Machine-learning estimates, not calculations

ML-r2SCAN+rVV10 gives rhombohedral antimony(0001)/WC-type zirconium monotelluride (11-20) a work of separation of 0.86 J/m².

ML-r2SCAN+rVV10 gives Pnma ScAlO3(100) on P21/m ZrS3(001) a work of separation of 0.4 J/m².